Estimated by a model fitted to DFT

| formula | theory | remark | ideal work of separation [J m⁻²] |
|---|---|---|---|
| YB4(110)/Cu2HgGeS4(001) | ML-estimated r²SCAN+rVV10 | this method failed a lab check: work of separation | 1.94 |
| δ-NbN(100)/ErMg(100) | ML-estimated r²SCAN+rVV10 | - | 2.44 |
| P4/nmm ZrSiS(001) on Pm-3m SmRh(100) | ML-estimated r²SCAN+rVV10 | - | 2.51 |
| Ir2Si(100)/NbGa3(001) | ML-estimated r²SCAN+rVV10 | - | 4.58 |
| Bi2Ir2O7(110)/RbAu(110) | ML-estimated r²SCAN+rVV10 | this method failed a lab check: work of separation | 1.22 |
| Mo(100)/BaWO4(001) | ML-estimated r²SCAN+rVV10 | this method failed a lab check: work of separation | 1.59 |
| RuAl(110)/Nb3B2(100) | ML-estimated r²SCAN+rVV10 | - | 4.85 |
| TaON(100)/CsCuO(100) | ML-estimated r²SCAN+rVV10 | - | 0.75 |
| Cd(0001) on TiSi(110) (FeB structure) | ML-estimated r²SCAN+rVV10 | this method has passed no lab check, and failed one on pairs that react | 1.43 |
| P-3m1 CaMg2As2(0001) on F-43m InP(111)B | ML-estimated r²SCAN+rVV10 | - | 1.27 |
| R-3m PdCoO2(01-12) on I4/mcm Mo2B(101) | ML-estimated r²SCAN+rVV10 | - | 3.21 |
| LaS(100)/KTbS2(0001) | ML-estimated r²SCAN+rVV10 | this method failed a lab check: work of separation | 0.24 |
| YbHg(110)/CdZnTe2(100) [zincblende (110)] | ML-estimated r²SCAN+rVV10 | this method failed a lab check: work of separation | 1.25 |
| Dy(10-10)/La3TaO7(001) | ML-estimated r²SCAN+rVV10 | this method failed a lab check: work of separation | 2.23 |
| HfTe2(0001)/HoRh(111) | ML-estimated r²SCAN+rVV10 | - | 1.52 |
| Rh(110)/Nb3Sn(100) | ML-estimated r²SCAN+rVV10 | - | 5.63 |